Compound, Symmetry, Method, Abbe number
RbBiF4, "P2_1/m, #11", ML-r²SCAN shifted to the HSE06 gap, 42
SmOBr, P4/nmm, ML-r²SCAN+rVV10 shifted to the HSE06 gap, 37
Na3LaTlInCl10, Pmma, ML-r²SCAN+rVV10 shifted to the HSE06 gap, 32
Rb2LiBe4I9Cl2, Cmcm, ML-r²SCAN+rVV10 shifted to the HSE06 gap, 28